Estimates from a network trained on simulations for materials that may not exist

At the ML-r²SCAN level, Lu3Zn on amorphous HfO2 (remark: a learned potential made the glass; this method failed a lab check) shows an effective work function of 3.31 eV. According to ML-r²SCAN, SrY/amorphous HfO₂, with 4.5 O/nm² at the interface (remark: a learned potential made the glass; this method failed a lab check) has an effective work function of 3.27 eV. According to ML-r²SCAN, largely disordered IrLu on amorphous ZrO2 (remark: a learned potential made the glass; this method failed a lab check) has an effective work function of 3.59 eV. According to ML-r²SCAN, crystalline PdRe/amorphous HfO₂ (remark: a learned potential made the glass; this method failed a lab check) has an effective work function of 4.57 eV. According to ML-r²SCAN, PbNi on amorphous Al2O3 (remark: a learned potential made the glass; this method failed a lab check) has an effective work function of 4.15 eV. At the ML-r²SCAN level, crystalline SiC/amorphous ZrO₂ (remark: a learned potential made the glass; this method failed a lab check) shows an effective work function of 3.90 eV. At the ML-r²SCAN level, CdMo/amorphous HfO₂ (remark: a learned potential made the glass; this method failed a lab check) shows an effective work function of 3.79 eV. At the ML-r²SCAN level, crystalline Ni₃Ir/amorphous Al₂O₃ (remark: a learned potential made the glass; this method failed a lab check) shows an effective work function of 4.99 eV. According to ML-r²SCAN, crystalline TiSrN₂/amorphous ZrO₂, with 4.5 O/nm² at the interface (remark: a learned potential made the glass; this method failed a lab check) has an effective work function of 3.98 eV. At the ML-r²SCAN level, TaY/amorphous HfO₂, with 2 O/nm² at the interface (remark: a learned potential made the glass; this method failed a lab check) shows an effective work function of 3.34 eV. According to ML-r²SCAN, largely disordered Hf3Ba on amorphous ZrO2 with 7 O/nm² between them (remark: a learned potential made the glass; this method failed a lab check) has an effective work function of 3.40 eV. According to ML-r²SCAN, crystalline Tl on amorphous HfO2 (remark: a learned potential made the glass; this method failed a lab check) has an effective work function of 3.92 eV. According to ML-r²SCAN, crystalline HfTcN2 on amorphous ZrO2 with 7 O/nm² between them (remark: a learned potential made the glass; this method failed a lab check) has an effective work function of 4.73 eV. At the ML-r²SCAN level, Ir₃Zr/amorphous HfO₂ (remark: a learned potential made the glass; this method failed a lab check) shows an effective work function of 4.28 eV. According to ML-r²SCAN, crystalline Pt₃W/amorphous HfO₂ (remark: a learned potential made the glass; this method failed a lab check) has an effective work function of 4.82 eV. According to ML-r²SCAN, crystalline W3Ta on amorphous Al2O3 with 2 O/nm² between them (remark: a learned potential made the glass; this method failed a lab check) has an effective work function of 4.25 eV. At the ML-r²SCAN level, Nb3Zr on amorphous HfO2 (remark: a learned potential made the glass; this method failed a lab check) shows an effective work function of 3.64 eV. At the ML-r²SCAN level, crystalline PdTiC₂/amorphous Al₂O₃, with 2 O/nm² at the interface (remark: a learned potential made the glass; this method failed a lab check) shows an effective work function of 4.02 eV. At the ML-r²SCAN level, TaNi/amorphous Al₂O₃ (remark: a learned potential made the glass; this method failed a lab check) shows an effective work function of 4.01 eV. According to ML-r²SCAN, In₃Os/amorphous ZrO₂ (remark: a learned potential made the glass; this method failed a lab check) has an effective work function of 3.98 eV. According to ML-r²SCAN, CdCu on amorphous ZrO2 (remark: a learned potential made the glass; this method failed a lab check) has an effective work function of 3.92 eV. At the ML-r²SCAN level, CdCu on amorphous Al2O3 with 7 O/nm² between them (remark: a learned potential made the glass; this method failed a lab check) shows an effective work function of 5.37 eV. According to ML-r²SCAN, Pb₃Pt/amorphous HfSiO₄, with 2 O/nm² at the interface (remark: a learned potential made the glass; this method failed a lab check) has an effective work function of 4.73 eV. At the ML-r²SCAN level, MoBa on amorphous HfSiO4 (remark: a learned potential made the glass; this method failed a lab check) shows an effective work function of 3.63 eV.